{"formula": "a-Ge–Si–Te–S (30 at.% Ge, 15 at.% Si, 48 at.% Te and 7 at.% S)", "xc": "ML-r2SCAN+D3", "remark": "a learned potential made the glass", "energy of formation per atom [eV per atom]": 0.02}
{"formula": "hexagonal perovskite Ta4Ba5O15", "case": "vanadium substitutional on Ta", "xc": "ML-r2SCAN with HSE06 band edges", "remark": "further charges may be stable", "(+/0) CTL above the VBM [eV]": 1.00}
{"formula": "monoclinic Pd2Ir2RhV", "sg": "C2/m", "xc": "ML-r2SCAN", "estimated bandgap [eV]": 0.00}
{"formula": "P63/mmc Ta4AlC3(0001) on Pmc21 AlInN2(010) [wurtzite (10-10)]", "xc": "ML-r2SCAN+rVV10", "remark": "this method failed a lab check", "work of separation W_sep [J m⁻²]": 3.38}
{"formula": "amorphous Mg65Zr35 oxide", "xc": "ML-r2SCAN with HSE06's shift", "remark": "a learned potential made the glass; this method failed a lab check", "estimated Tauc gap energy ET [eV]": 5.26}
{"formula": "largely disordered PbPd in contact with HfO2, interfacial oxygen 7 nm⁻²", "xc": "ML-r2SCAN", "remark": "a learned potential made the glass; this method failed a lab check", "metal gate effective work function [eV]": 5.52}
{"formula": "rhombohedral Hg2Zn10Al2Ti3Y", "sg": "R3m", "xc": "ML-r2SCAN", "bulk elastic modulus [GPa]": 101}
{"formula": "KHg4SbTe3", "sg": "P-43m", "xc": "ML-r2SCAN+rVV10", "estimated bandgap [eV]": 0.00}
{"formula": "rhombohedral MgBiSeI3", "sg": "R3", "xc": "ML-r2SCAN+rVV10", "electron effective mass m* [m_0]": 0.62}
{"formula": "rhombohedral BiAgS2", "sg": "R-3m", "case": "Ag on the Bi site (Ag_Bi)", "xc": "ML-HSE06", "remark": "further charges may be stable", "acceptor ionization energy (0/-) [eV]": 0.00}
{"formula": "trigonal Sn2HgCaN2", "sg": "P-3m1", "xc": "ML-r2SCAN", "bulk elastic modulus [GPa]": 48.4}
{"formula": "amorphous Hf57Li25Ti18 oxide", "xc": "ML-r2SCAN with HSE06's shift", "remark": "a learned potential made the glass; this method failed a lab check", "estimated Tauc gap energy ET [eV]": 4.41}
{"formula": "film of Co2Al9(001) (P2_1/c) on AlInP2(100) (P-4m2) [zincblende (110)]", "xc": "ML-r2SCAN+rVV10", "remark": "this method failed a lab check", "work of separation W_sep [J m⁻²]": 1.68}
{"formula": "triclinic TbN", "sg": "P-1", "case": "Tb vacancy migration, ion charge: 3, path: the easiest", "xc": "ML-r2SCAN on a learned potential's paths", "migration energy ΔEm [eV]": 2.74}
{"formula": "Hf2Ni on InP(001)", "xc": "ML-r2SCAN with HSE06 band edges", "remark": "this method failed a lab check", "n-type SBH [eV]": 0.31}
{"formula": "orthorhombic Ga4V3Rb9Te9S", "sg": "Ibam", "xc": "ML-r2SCAN", "remark": "without LO-TO splitting", "highest optical phonon frequency at Γ [cm^-1]": 345}
{"formula": "AgMg(110) coating on BaO(001) (rock salt structure)", "xc": "ML-r2SCAN+rVV10", "remark": "this method failed a lab check", "work of separation W_sep [J m⁻²]": 0.72}
{"formula": "Cu(001) coating on Pt2Si(100) (ThH2 structure)", "xc": "ML-r2SCAN+rVV10", "remark": "this method failed a lab check", "work of separation W_sep [J m⁻²]": 3.22}
{"formula": "Mg8In5Ag5Sn2", "sg": "Pc", "xc": "ML-r2SCAN", "rigidity modulus [GPa]": 21.5}
{"formula": "tetragonal Bi3CuZr2", "sg": "P-4m2", "xc": "ML-r2SCAN+rVV10", "unscreened plasma frequency [eV]": 3.98}
{"formula": "cubic ZnAg2Mg", "sg": "Fm-3m", "case": "(110) facet", "xc": "ML-r2SCAN+rVV10", "surface energy per unit area [J m⁻²]": 1.19}
{"formula": "triclinic Ga8Cd7MgP8S8", "sg": "P1", "xc": "ML-r2SCANh", "static dielectric constant ε0": 9.9}
{"formula": "Ge", "sg": "Fd-3m", "case": "interstitial C, in the growth that favours it most", "xc": "ML-r2SCAN with HSE06 band edges", "remark": "further charges may be stable", "defect formation energy at mid-gap [eV]": 4.40}
{"formula": "orthorhombic Zn8Ag2Ir", "sg": "Immm", "xc": "ML-r2SCAN", "estimated bandgap [eV]": 0.00}